Values estimated by a neural network for materials that may not exist

Formula	Symmetry	Method	Result
Ca12Zn9Ni4Au	P-3	ML-DFT (r2SCAN)	volume per atom 23.3 Å³/atom
C14H26CdSb2O14S2	P-1	ML-r²SCAN+rVV10	predicted smallest direct gap 3.82 eV